# Predictions of a model fitted to DFT for possibly hypothetical materials (not simulated directly)

As incorporated on the Te sublattice in Cd5TeS4 (space group I-4m2, tetragonal) (in the growth limit that most favours this defect) was studied in ML-r²SCAN+rVV10 with HSE06 band edges (remark: further charges may be stable), where its defect formation energy at mid-gap equals 0.52 eV.

Interstitial H in ZrO2 (space group Pca21) was studied in an ML model of the study of a defect (r²SCAN, against HSE06's band edges) (remark: further charges may be stable), where its E_form (mid-gap Fermi level, growth conditions favoring the defect) equals 0.99 eV.